Learned estimates of DFT results for possibly hypothetical materials

* Mg2Ga2O5 [R3m]: ML-r²SCAN formation energy -2.45 eV/atom
* Y$_{6}$ZnCu$_{13}$NiMo$_{3}$ [Pmm2, #25]: ML-revTPSS estimated band gap 0.00 eV
* BaTeO$_{3}$ [Imma, #74]: ML-r²SCAN+rVV10 estimated band gap 2.33 eV
* Cu$_{3}$Cd$_{2}$In [P2/c, #13]: ML-r²SCAN bulk modulus 100 GPa
* Ba$_{0.5}$Pb$_{0.5}$HfO$_{3}$/LaLu$_{0.75}$Y$_{0.25}$O$_{3}$ on BaHf$_{0.25}$Ti$_{0.75}$O$_{3}$(001): an ML model of a dielectric-dependent hybrid + SOC (remark: this method failed a lab check) hole barrier from the first layer into the second -0.04 eV
* GdVO$_{4}$ [Cmcm, #63], at 300 K: ML-r²SCAN isotopically pure lattice thermal conductivity 5.4 W/(m K)
* ThCoGe [Pnma, #62]: ML-r²SCAN bulk modulus 106 GPa
* R-3m Bi2Te3(0001) on P63/m Ca5P3O12F(11-20): ML-r²SCAN+rVV10 with HSE06 band edges valence offset (film less substrate) 2.08 eV
* HgTe$_{2}$As$_{6}$Pd$_{11}$ [P4/m, #83]: ML-r²SCAN plasma frequency 3.54 eV
* ordered Cs$_{0.5}$Rb$_{0.5}$ScO$_{2}$(110) slab [Pmn2$_{1}$, #31]: ML-r²SCAN ionization potential 3.56 eV
* NaGaCr$_{2}$O$_{4}$ [I$\bar{4}$2m, #121], vacancy on the Ga sublattice ($\mathrm{V_{Ga}}$): ML-r²SCAN with HSE06 band edges (remark: further charges may be stable) transition level above valence band (+1/0) 0.72 eV
* Rh$_{2}$Sn on top of AlGaN$_{2}$ (0001): ML-r²SCAN with HSE06 band edges (remark: this method failed a lab check) electron barrier 1.70 eV